At the ML-r²SCAN+rVV10 level, a film of Rh(100) on SrAgP(10-10) (remark: this method failed a lab check) shows a separation work of 2.55 J m-2.
At the ML-r2SCAN level, Sr2Cl3F13(010) (P-1) shows an E_surf of 0.15 J m-2.